monoclinic LaAsO₄ (P2₁/c, #14) / ML-r²SCAN+U / Debye temperature from the first moment of the phonon density of states 710 K
tetragonal ScTa₈Mn₄ (I4/mmm, #139) / ML-r2SCAN meta-GGA / ε_2^inter(0.75 eV) 56
orthorhombic SrGa₄Se₇ (Pmn2₁, #31), 300 K / ML-r2SCAN meta-GGA / lattice component of thermal diffusivity 0.41 mm²/s
monoclinic Y₉HgTaWMo₄O₃₂ (P2, #3) / ML-DFT (PBEsol) / mass per unit volume 6.31 g/cc